Neural-network predictions for possibly hypothetical materials (not simulated directly):

P63/mmc Mg(10-10) on Fm-3m CaS(100); ML-r2SCAN+rVV10 (remark: this method failed a lab check); work of separation 0.51 J/m²
RbLaO2 (10-14)/BaSnF6 (01-12) interface; ML-r2SCAN+rVV10 (remark: this method failed a lab check); work of separation 0.55 J/m²
Ti (10-11)/SrMg2N2 (0001) interface; ML-r2SCAN+rVV10 (remark: this method failed a lab check); work of separation 2.29 J/m²
TiC (100)/CsN3 (100) interface; ML-r2SCAN+rVV10 (remark: this method failed a lab check); work of separation 0.43 J/m²
Ar (110)/cubic SrZrO3 (110) interface; ML-r2SCAN+rVV10 (remark: this method failed a lab check); work of separation 0.20 J/m²
P-3m1 MgCl2(0001) on C2/m As2Te3(100); ML-r2SCAN+rVV10 (remark: this method failed a lab check); work of separation 0.16 J/m²
ScAl3 (110)/Pd3P2S8 (0001) interface; ML-r2SCAN+rVV10 (remark: this method failed a lab check); work of separation 1.16 J/m²
Im-3m Li(111) on P63/mmc WSe2(0001); ML-r2SCAN+rVV10 (remark: this method failed a lab check); work of separation 0.69 J/m²
VNi3 (112)/Ni3Ge (111) interface; ML-r2SCAN+rVV10 (remark: this method failed a lab check); work of separation 4.88 J/m²
CdTe (110)/CaP (10-10) interface; ML-r2SCAN+rVV10 (remark: this method failed a lab check); work of separation 0.95 J/m²
Immm LiC(101) on P-4m2 InGaSb2(112) [zincblende (110)]; ML-r2SCAN+rVV10 (remark: this method failed a lab check); work of separation 0.33 J/m²
Fm-3m Pb(111) on C2/m TaTe2(20-1); ML-r2SCAN+rVV10 (remark: this method failed a lab check); work of separation 0.60 J/m²
P63/mmc Zr3Al3C5(0001) on I41/amd GdVO4(100); ML-r2SCAN+rVV10 (remark: this method failed a lab check); work of separation 1.80 J/m²
Pnma CaSnO3(010) on Fm-3m Au(111); ML-r2SCAN+rVV10 (remark: this method failed a lab check); work of separation 1.29 J/m²
BiOBr (001)/Ni2In3 (10-10) interface; ML-r2SCAN+rVV10 (remark: this method failed a lab check); work of separation 0.40 J/m²
CoB (110)/BP (110) interface; ML-r2SCAN+rVV10 (remark: this method failed a lab check); work of separation 3.06 J/m²